| Formula | Symmetry | Case | Theory | Remark | Result |
|---|---|---|---|---|---|
| a-Ge0.8Si0.2O1.22N0.52 on Si | - | - | ML-r2SCAN with hybrid band edges | a learned potential made the glass; this method failed a lab check | conduction band offset (Ge0.8Si0.2O1.22N0.52 relative to Si) 0.7 eV |
| CuBe2BS4 | P-42m | - | ML-r²SCAN | - | directionally averaged lattice thermal conductivity κ_l at 300 K for a monoisotopic composition (Peierls–Boltzmann equation, r2SCAN) 21 W/(m·K) |
| Sr-ended SrSnO3(010) (orthorhombic perovskite type) covered by CuZn(110) | - | - | ML-r2SCAN+rVV10 | this method failed a lab check | work of separation 0.8 J/m2 |
| MgNb | Pm-3m | - | ML-r²SCAN | - | resistivity ρ at 300 K 20 μΩ cm |
| MnLi3F6 | P1 | - | ML-r2SCAN+U and HSE06 | - | static dielectric constant 7 |
| SrSe(100)/ZrMo2O8(001) | - | - | ML-r2SCAN+rVV10 with HSE06 band edges | - | valence band offset (SrSe relative to ZrMo2O8) 3.4 eV |
| monolayer PdSe2 on Pd(110) | - | - | ML-r2SCAN+rVV10 | - | rigid work of separation 1.9 J/m2 |
| junction between In0.9375Ga0.0625As0.9375Sb0.0625 and Al0.3125Ga0.6875As0.8125Sb0.1875 on a (001) InAs substrate | - | - | ML-HSE06 + SOC | this method failed a lab check | valence band offset (In0.9375Ga0.0625As0.9375Sb0.0625 relative to Al0.3125Ga0.6875As0.8125Sb0.1875) -0.2 eV |
| Ga2CoMg6 | Imm2 | - | ML-r²SCAN | - | E_form 0.0 eV/atom |
| Be(0001) on CaMoO4(112) (scheelite structure) | - | - | ML-r2SCAN+rVV10 | this method failed a lab check | work of separation 0.8 J/m2 |
| ordered Zn3Si1.5SnGe1.5P6 | I-43m | - | ML-r²SCAN | - | average linear thermal expansivity at T = 300 K 6 ppm/K |
| R-3m CaCN2(11-20) on F-43m GaAs(100), fit 2 | - | - | ML-r2SCAN+rVV10 | this method failed a lab check | work of separation 0.8 J/m2 |
| (001) Bi2DyO4Br surface | P4/mmm | from the bulk band edges | ML-HSE | 4f levels left out | IP 7.4 eV |
| junction between Ge and Si0.75Ge0.125Sn0.125 on a (001) Ge0.875Sn0.125 substrate | - | - | ML-HSE06 + SOC | this method failed a lab check | valence band offset (Ge relative to Si0.75Ge0.125Sn0.125) 0.3 eV |
| SrMoO4(101)/ScCl3(0001) | - | - | ML-r2SCAN+rVV10 with HSE06 band edges | - | valence band offset (SrMoO4 relative to ScCl3) 2.0 eV |
| Fe44Zr26Y11B19 metallic glass (at.%) | - | - | ML-r²SCAN | a learned potential made the glass; the modulus is about 15% above a fully relaxed glass's | elastic modulus 96 GPa |